Estimates, from a fitted model

For each compound: ML-estimated atomic volume Ω [Å³]; ML-estimated energy of formation [eV/atom]; ML-estimated bulk modulus [GPa]
LaCuP2, 19.19, -1.0, 96
Im-3 PrNa12Fe4Cu3, 27.3, 0.12, 20.1
Na3CdBiSe4, 25.8, -0.9, 31.6
Tl2Cu4S3, 19.16, -0.30, 41.5
KNdTiO4, 13.97, -3.3, 107
Ga0.9866Ta0.4934Sb0.5As0.0194P0.0006O4, 10.85, -2.3, 213
Fm-3m TiGaMn2, 14.26, -0.39, 111
C2 Y0.6Bi9.4Mo3O24, 14.95, -1.6, 60
P21/c KFeAs4O6F3, 16.09, -1.8, 26.9
Sr3Ge1.94Al0.06Si2, 27.0, -0.54, 49.9
K4BeAlSi4ClO12, 15.98, -2.9, 64
RbGa3S2O6F6, 14.00, -2.2, 32.0
BaHg2Cl2O2, 21.9, -1.5, 44.5
La3CoCl3, 28.1, -1.7, 39.3
Ni3W, 11.87, -0.08, 245
SrBeNiH4, 10.41, -0.40, 52
Ga2WIr2O10, 10.50, -1.6, 239
CrAs3O9, 13.19, -1.6, 51
ErTeBrO3, 19.25, -2.3, 45.6
MgSnH10O8, 8.14, -1.4, 43.9
Nd2Nb2Cl2O7, 15.00, -3.2, 101
BH4Si4N5, 11.76, -0.79, 44.1
La3AuO6, 15.54, -2.9, 129
Sc3GaN, 16.67, -1.2, 122